hexagonal TiNi3 [P6_3/mmc, #194] by ML-DFT-r2SCAN -> relative change in magnetic moment per unit volumetric strain, (dM/M)/(dV/V) 5.84
orthorhombic In3AsO7 [C222_1, #20] by ML-DFT-r2SCAN -> hydrostatic piezoelectric strain coefficient (magnitude) 0.10 pC/N
tetragonal Zr10Ir3Pt3 [I4/mcm, #140] by ML-DFT-r2SCAN -> cohesive energy 6.81 eV/atom
cubic Zr3Au [Pm-3m, #221] by ML-DFT-r2SCAN -> atomic volume 21.1 Å3/atom
BaInBrF [Cmcm] by ML-DFT-r2SCAN -> maximum ρλ over the transport axes 562 ×10⁻¹⁶ Ω m²
orthorhombic Cs2ZnI4 [Pnma, #62] by ML-r2SCAN+rVV10 -> D_calc 4.41 g/cm3
hexagonal TiIrP [P-62m, #189] by ML-DFT-r2SCAN -> small-sphere absorption in water over the 400–700 nm range 10.9 μm²/μm³
Zr(0001)/SmSI(0001) interface by ML-r2SCAN+rVV10 with HSE06 band edges (remark: this method failed a lab check; 4f levels left out) -> p-type Schottky barrier height 2.69 eV
monoclinic CuBeMn3O8 [Cm, #8] by ML-r2SCAN+U -> transverse speed of sound 4.01 km s⁻¹
orthorhombic ordered Rb0.5Na0.5LaSe2 [Cmcm, #63] by ML-r2SCAN with spin–orbit coupling -> CB spin-splitting coefficient α 0.0000 eV Å
tetragonal Hf7Ti16SiSe48 [I-42m, #121] by ML-r2SCAN+rVV10 -> Pugh's ratio B/G 1.82
rhombohedral GaNi3Ge6 [R-3m, #166] by ML-DFT-r2SCAN -> rms band velocity at the Fermi level 7.08 ×10⁵ m/s
orthorhombic AlBPd2Ru2 [Pmc2_1, #26] by ML-DFT-r2SCAN -> smallest intraband plasma frequency 2.39 eV
monoclinic Sr2SnN2 [C2/m, #12] by ML-r2SCAN+rVV10 -> R at the reflectance dip 23.0 %
orthorhombic C19H13BrO2 [Cmmm, #65] by ML-r2SCAN with spin–orbit coupling -> SOC-induced valence-band spin splitting 0.00 meV
CoPt(001)/YInO3(10-10) interface by ML-r2SCAN+rVV10 with HSE06 band edges (remark: this method failed a lab check) -> p-type Schottky barrier height 3.12 eV